compound; space group; case; functional; remark; result
NiMoO4; P-1; -; ML-r²SCAN+U; -; bulk modulus K 122 GPa
glassy Ge0.14As0.27Te0.59; -; -; ML-hybrid DFT (HSE06); a learned potential made the glass; predicted band gap (tail states excluded) 1.35 eV
TlAg2PO4; I222; -; ML-DFT (r2SCAN); -; static relative permittivity 15.3
CePd2Si2; I4/mmm; neutral Ce vacancy, Ce-rich regime; ML-DFT (r2SCAN); -; defect formation energy 4.49 eV
SrGe3Se4; R3m; -; ML-DFT (r2SCAN); -; clamped-ion permittivity ε∞ computed with the r2SCAN functional 14.1
Mo6N5 (110); P-43m; -; ML-DFT (PBEsol); -; work function 4.29 eV
cubic Ge (110) covered by half-Heusler ZrCoBi (100); -; -; ML-r²SCAN+rVV10; this method failed a lab check; interfacial work of separation 2.15 J/m^2
interface of ZnTe0.125Se0.875 with Al0.4375Ga0.5625As0.8125P0.1875, strained to GaAs (001); -; -; ML-HSE06 with spin–orbit coupling; this method failed a lab check; conduction band offset of the second layer with respect to the first layer 0.27 eV
HfZr3ReSi; P-4m2; -; ML-DFT (r2SCAN); -; formation energy from the elements -0.42 eV atom⁻¹
Rh2P/Ge (111); -; -; ML-r²SCAN with HSE06 band edges; this method failed a lab check; Schottky barrier height for electrons 0.57 eV
RbCd2H3P2O8F2; C2/m; -; ML-hybrid DFT (HSE06); -; high-frequency dielectric constant ε∞ 2.46
SmEu5BiPt2; Pnma; -; ML-DFT (r2SCAN); -; ωp 1.06 eV
ordered Mg0.8Zn0.2O; C2/m; temp. 300 K; ML-r²SCAN+U; -; lattice thermal conductivity κ_pure of isotopically pure material 17.3 W m⁻¹ K⁻¹
glassy Ta0.6Ge0.18Ti0.14Hf0.08O2.3; -; -; ML-r²SCAN with HSE06's shift; "a learned potential made the glass; this method failed a lab check"; predicted optical gap E_opt from Tauc extrapolation 4.55 eV
Zr4MoC5 (10-14); R-3m; -; ML-RPBE; -; RPBE adsorption energy of H -0.48 eV
MoGeSi; P3212; (11-21) surface; ML-DFT (r2SCAN); -; work function 4.47 eV
RbPrCdS3; P63mc; -; ML-hybrid DFT (HSE06); -; high-frequency dielectric constant ε∞ 4.54
interface of In0.3125Al0.375Ga0.3125As with In0.375Ga0.625As0.4375P0.5625, strained to InP (110); -; -; ML-HSE06 with spin–orbit coupling; this method failed a lab check; conduction band offset of the second layer with respect to the first layer -0.21 eV
glassy Si0.32W0.3B0.22Nb0.16O2.27; -; -; ML-r²SCAN+rVV10; a learned potential made the glass; density 3.62 g/cm³
hexagonal Hf2S (0001) covered by orthorhombic IrGe (001); -; -; ML-r²SCAN+rVV10; this method failed a lab check; interfacial work of separation 4.37 J/m^2
Pd3Zn2In2; C2/m; -; ML-DFT (r2SCAN); -; G 32.8 GPa
rhombohedral RbErS2 (10-14) contacted by fcc Pt (100), lattice match 3; -; -; ML-r²SCAN+rVV10 with HSE06 band edges; "this method failed a lab check; 4f levels left out"; Schottky barrier height for electrons 1.20 eV
C15H11Br2MnN3; C2/c; -; ML-r²SCAN+rVV10; -; predicted bandgap energy 1.58 eV
orthorhombic Sb2Se3 (100) contacted by cubic Ir (110); -; -; ML-r²SCAN+rVV10 with HSE06 band edges; this method failed a lab check; Schottky barrier height for electrons 0.83 eV